Estimates for ideal, clean interfaces

| Formula | Functional | Remark | Interface separation energy [J/m2] |
|---|---|---|---|
| antiperovskite Ti3InN(110)/cubic SrF2(110) interface | estimated r²SCAN+rVV10 | this method failed a lab check: work of separation | 1.69 |
| cubic MgAg(110)/rhombohedral Ni3C(11-23) interface | estimated r²SCAN+rVV10 | - | 2.94 |